Machine-learning estimates, not calculations

Ta (111)/Al (111) stack; ML-estimated r2SCAN+rVV10; work of separation: 4.06 J/m2
P63/mmc Ti(0001) on Pm-3m LaMg(110); ML-estimated r2SCAN+rVV10; work of separation: 2.6 J/m2
TaMoN (001)/MnO₂ (100) stack; ML-estimated r2SCAN+rVV10 (remark: this method failed a lab check: work of separation); work of separation: 2.28 J/m2
NaCl (100)/Ba₂ZrO₄ (001) stack; ML-estimated r2SCAN+rVV10; work of separation: 0.4 J/m2
Cu(001) on IrO2(110) (rutile structure); ML-estimated r2SCAN+rVV10 (remark: this method has passed no lab check, and failed one on pairs that react); work of separation: 2.47 J/m2
P6222 NbGe2(10-10) on R-3m Pt3Te4(0001); ML-estimated r2SCAN+rVV10; work of separation: 1.35 J/m2
CuAl₂ (101)/Nb₆C₅ (021) stack; ML-estimated r2SCAN+rVV10; work of separation: 3.15 J/m2
ErMg (100)/Ir₃Ge₇ (100) stack; ML-estimated r2SCAN+rVV10; work of separation: 3.28 J/m2
I4/mcm Pt3Ge(101) on P63/mmc InGaO3(0001); ML-estimated r2SCAN+rVV10 (remark: this method failed a lab check: work of separation); work of separation: 1.26 J/m2
P63/mmc Ti(0001) on Pmmn TaNi3(001); ML-estimated r2SCAN+rVV10; work of separation: 5.23 J/m2
ThCu₂P₂ (0001)/Ba₂ZnBi₂ (110) stack; ML-estimated r2SCAN+rVV10; work of separation: 0.75 J/m2
KCl (110)/BaZnOS (110) stack; ML-estimated r2SCAN+rVV10; work of separation: 0.66 J/m2
Ni (001)/BaO-ended BaSnO₃ (001) stack; ML-estimated r2SCAN+rVV10 (remark: this method failed a lab check: a work of adhesion's change between two substrates); work of separation: 1.02 J/m2
Nb₂B₃ (010)/LaTe (100) stack; ML-estimated r2SCAN+rVV10; work of separation: 2.07 J/m2
I4/mcm Ir3Si(101) on Cmcm ZrGe2(010); ML-estimated r2SCAN+rVV10; work of separation: 3.88 J/m2
Sn (100)/HfSi (111) stack; ML-estimated r2SCAN+rVV10 (remark: this method has passed no lab check, and failed one on pairs that react); work of separation: 1.62 J/m2
Gd₂BiO₂ (001)/DyNiSb (100) stack; ML-estimated r2SCAN+rVV10 (remark: this method failed a lab check: work of separation); work of separation: 2.09 J/m2
ErMg (100)/Cu₂HgGeS₄ (001) stack; ML-estimated r2SCAN+rVV10 (remark: this method failed a lab check: work of separation); work of separation: 4.22 J/m2
Zr₃O (0001)/MnGa (001) stack; ML-estimated r2SCAN+rVV10; work of separation: 3.82 J/m2
Ti (101̄1)/Na (110) stack; ML-estimated r2SCAN+rVV10; work of separation: 1.23 J/m2
Pnma MoGe2(001) on P4/mbm Nb3B2(100); ML-estimated r2SCAN+rVV10; work of separation: 6.32 J/m2
RuSi (100)/BP (100) stack; ML-estimated r2SCAN+rVV10; work of separation: 4.69 J/m2
TaIr₃ (110)/Ir₃Si (110) stack; ML-estimated r2SCAN+rVV10; work of separation: 5.58 J/m2
Cu₆Sn₅ (001)/NiAl (111) stack; ML-estimated r2SCAN+rVV10; work of separation: 2.97 J/m2